Estimates, from a fitted model

GaAu3 is characterized by an ML-estimated elastic constant C12 of 113 GPa.